Neural-network predictions for possibly hypothetical materials.

| formula | space group | system | method | remark | result |
|---|---|---|---|---|---|
| Be1 Mg1 S3 Zn1 (30-2) surface | P2<sub>1</sub>/c | from the bulk band edges | ML-HSE06 hybrid DFT | - | valence band maximum below the vacuum level 6.9 eV |
| Al1 P4 Ta2 W1 (10-16) surface | P6<sub>3</sub>/mmc | - | ML-r2SCAN meta-GGA | - | surface energy γ 1.7 J/m^2 |
| BiRhF6 | R-3 | interstitial Rh | ML-HSE06 hybrid DFT | further charges may be stable | acceptor ionization energy (0/1-) 3.0 eV |
| monolayer SnS on ZrSiSe | - | - | ML-r2SCAN+rVV10 with HSE06 band edges | this method failed a lab check | Schottky barrier height for electrons 1.7 eV |
| junction between InSb<sub>0.1875</sub>As<sub>0.8125</sub> and ZnS on a (110) InAs substrate | - | - | ML-HSE06+SOC | this method failed a lab check | valence band step from ZnS to InAs<sub>0.8125</sub>Sb<sub>0.1875</sub> 1.1 eV |
| RuAl(110) on top of MgF<sub>2</sub>(101) | - | - | ML-r2SCAN+rVV10 with HSE06 band edges | - | Schottky barrier height for electrons 3.2 eV |
| amorphous Si51Al43B6 oxynitride with 52% N | - | - | ML-r2SCAN+rVV10 | a learned potential made the glass | mass density (ρ) 2.9 g/cm^3 |
| Hg1 O2 Pt1 (10-17) surface | R-3m | - | ML-r2SCAN meta-GGA | - | WF 5.5 eV |
| Ba4 Sr1 Zr3 (310) surface | Pm-3m | - | ML-r2SCAN meta-GGA | - | surface energy γ 0.4 J/m^2 |
| junction between Ge<sub>0.1875</sub>Si<sub>0.8125</sub> and Sn<sub>0.0625</sub>Si<sub>0.9375</sub> on a (110) Si substrate | - | - | ML-HSE06+SOC | this method failed a lab check | valence band step from Si<sub>0.9375</sub>Sn<sub>0.0625</sub> to Si<sub>0.8125</sub>Ge<sub>0.1875</sub> -0.1 eV |
| K3AsS3 | P213 | - | ML-r2SCAN+rVV10 | - | effective mass of a hole (m*<sub>h</sub>) 15 m0 |
| Ca1 La1 Mg4 Ni1 Pd1 Sr2 | P2<sub>1</sub>/c | - | ML-r2SCAN meta-GGA | - | bulk modulus B 31 GPa |
| Ba3Dy4O9 | R32 | (13-41) surface, from the bulk band edges | ML-r2SCAN meta-GGA | 4f levels left out | valence band maximum below the vacuum level 4.2 eV |
| Al1 Cu2 Ge2 (0001) surface | P-6 | - | ML-r2SCAN meta-GGA | - | WF 4.7 eV |
| Ga2 O13 Sn2 Zr3 | P-1 | O vacancy diffusion, ion charge: -2, path: the easiest | ML-HSE06 on a learned potential's paths | - | barrier height for migration 1.0 eV |
| Ba1 La2 O10 Ti3 | Cmcm | - | ML-r2SCAN meta-GGA | - | effective mass of a hole (m*<sub>h</sub>) 2.9 m0 |
| Ni(001) on top of KBr(001) | - | - | ML-r2SCAN+rVV10 with HSE06 band edges | - | Schottky barrier height for electrons 1.9 eV |
| Sb<sub>10</sub>Se<sub>61</sub>Si<sub>29</sub> glass | - | - | ML-r2SCAN meta-GGA | a learned potential made the glass | static dielectric constant 8 |
| orthorhombic DyNiO<sub>3</sub> (101) surface | - | - | ML-r2SCAN meta-GGA | - | WF 5.6 eV |
| N3 Th1 V1 (01-15) surface | R3c | - | ML-r2SCAN meta-GGA | - | valence band maximum below the vacuum level 5.0 eV |
| Ca1 Cd1 F4 | P2/c | - | ML-r2SCAN meta-GGA | - | heat of formation -3.3 eV atom⁻¹ |
| In<sub>0.53</sub>Sn<sub>0.38</sub>Mg<sub>0.09</sub>O<sub>1.645</sub> glass | - | - | ML-r2SCAN+rVV10 | a learned potential made the glass | Young's modulus 117 GPa |
| Ti<sub>2</sub>NCl<sub>2</sub> contact to monolayer WSe<sub>2</sub> | - | - | ML-r2SCAN+rVV10 with HSE06 band edges | this method failed a lab check | Schottky barrier height for electrons 1.2 eV |
| film of crystalline Zr<sub>3</sub>ScC<sub>4</sub> on a-HfO<sub>2</sub> | - | - | ML-r2SCAN meta-GGA | a learned potential made the glass | rigid work of separation 3.6 J/m^2 |
| B6 Cu17 Y6 | P222 | - | ML-r2SCAN meta-GGA | - | G 58 GPa |
| As<sub>41</sub>S<sub>5</sub>Se<sub>54</sub> glass | - | - | ML-r2SCAN with HSE06's shift | a learned potential made the glass; this method failed a lab check | predicted Tauc optical gap 1.6 eV |
| YOBr bilayer | - | - | ML-r2SCAN+rVV10 | this method failed a lab check | W<sub>sep</sub> 0.24 J/m^2 |
| H3 Mo2 N3 | Cmc2<sub>1</sub> | - | ML-r2SCAN meta-GGA | - | predicted E<sub>g</sub> 0.6 eV |
| Si<sub>0.67</sub>Y<sub>0.24</sub>Al<sub>0.09</sub>O<sub>x</sub>N<sub>y</sub> glass (N/(N+O) = 0.23) | - | - | ML-r2SCAN meta-GGA | a learned potential made the glass | predicted E<sub>g</sub> including tail states 3.8 eV |
| Na1 Ni1 (0001) surface | P6<sub>3</sub>/mmc | - | ML-r2SCAN meta-GGA | - | surface energy γ 0.3 J/m^2 |
| V<sub>3</sub>Ge–β-Ga<sub>2</sub>O<sub>3</sub>(100) interface | - | - | ML-r2SCAN with HSE06 band edges | this method failed a lab check | Schottky barrier height for electrons 0.3 eV |
| Pm-3m FeRh(100) on I4/mmm BaO2(001) | - | - | ML-r2SCAN+rVV10 with HSE06 band edges | this method failed a lab check | Schottky barrier height for electrons 3.0 eV |